SnEuSr (space group Pnma, No. 62) / ML-DFT-r2SCAN / formation energy: -0.7 eV/atom